Surrogate-model predictions

Calculations on a complex of scandium at a zirconium site and a nitrogen atom at an interstitial site in Hf0.5Zr0.5O2 in hafnia's polar orthorhombic form, with Hf and Zr in alternate (001) planes with estimated HSE06 (remark: shallow levels aren't counted) yield a +1/0 ionization level above the VBM of 2.21 eV.
With ML-estimated HSE06, we obtain for a nearest-neighbor pair of a Na interstitial and the O vacancy in monoclinic HfO2 (remark: shallow levels aren't counted) a ε(+1/0) above the valence band maximum of 4.79 eV.
With ML-estimated HSE06, we obtain for Be on Hf's site next to Se on O's site in hafnon (HfSiO4) (remark: shallow levels aren't counted) a +4/+2 thermodynamic level (from VBM) of 0.45 eV.
With surrogate HSE06, we obtain for the As_N-La_Al pair in wurtzite AlN (remark: shallow levels aren't counted) a thermodynamic charge transition level (+1/0) from the valence band of 1.68 eV.
Calculations on In on C's site next to S on C's site in 4H-SiC with surrogate HSE06 (remark: shallow levels aren't counted) yield a thermodynamic charge transition level (0/-1) from the valence band of 3.01 eV.
Calculations on N at a site normally held by S and a single Na atom replacing Mo side by side in 2H-MoS2 [P63/mmc] with estimated HSE06 (remark: shallow levels aren't counted) yield a 0/-1 thermodynamic level (from VBM) of 0.24 eV.
Calculations on C on Si's site next to interstitial Mn in silicon with ML-HSE06 (remark: shallow levels aren't counted) yield a ε(+1/0) above the valence band maximum of 0.84 eV.
With surrogate HSE06, we obtain for interstitial C next to interstitial Cl in rutile GeO2 (remark: shallow levels aren't counted) an energy of the +3/+2 transition above the valence band top of 1.83 eV.